Estimates, from a fitted model

# ML-estimated fundamental band gap [eV]; ML-estimated enthalpy of formation ΔH_f [eV atom⁻¹]
TlSb0.25Bi0.75Te3 0.30 -0.20
K2Ag4Te3 1.05 -0.52
Na0.1Li0.9IO3 4.32 -1.05
Li0.1Na0.9Ti2BiO6 3.34 -2.62
Mo2O3 1.83 -1.90
Na2Ti(PO4)2 3.42 -2.72
Si2Ni4P2O13 4.55 -2.23
Ag2Al2Se2.2Te0.8S (space group No. 5) 2.53 -0.70
Cd0.7Be0.3Te 2.18 -0.47
CdPtO3 (space group No. 62) 1.64 -0.95
Al2SnS6Ge 2.25 -0.85
Rb3P9(TiO8)4 3.36 -2.72
Pr0.03Ce1.97Te7Br2O17 (space group P2/c) 2.95 -1.73
Ba3Al12In2Se24 3.07 -1.26
Sr3Pr2(AsS4)4 2.38 -1.15
Ta5.5Nb5.5Cu2O30 2.29 -2.78
AgCdP 0.51 -0.11
Rb3.95Cs0.05InSbCl12 (space group Fm-3m) 3.41 -1.67
Hg0.8Pb0.2Se 0.75 -0.26
Zn0.06Cd0.94Se 1.76 -0.73
Mn3Cd2Te0.1O7.9 1.76 -1.77
Ag0.96InMn0.04Te2 1.01 -0.30
Cd2AsBiSe5 1.23 -0.39
B0.13In0.87P 1.38 -0.27
KS6Ta 2.09 -0.86